Properties predicted by machine learning for possibly hypothetical materials (not first-principles results):

We ran ML-r2SCAN+rVV10 on Hf3Ag2Sb3 [Cmcm, no. 63] and found that its modulus of rigidity (G) is 39 GPa.
When the (0001) surface of CaCo6SiNi14Ir [R-3m] is calculated with ML-r2SCAN, the r²SCAN adsorption energy of OH is -0.9 eV.
When the (130) CsThAgPo3 surface [Cmcm, no. 63] (from the bulk band edges) is calculated with ML-r2SCAN+rVV10, the valence band maximum below the vacuum level is 4.3 eV.
When ordered BaSr0.5Ca0.5MnP2 [Pbca, no. 61] is calculated with ML-r2SCAN, the optical permittivity ε_opt is 8.